Surrogate-model predictions for real and hypothetical materials

## CrMoSbO6 (P-31c)
ML-r2SCAN results
electron m* (∥ c): 4.6 m_e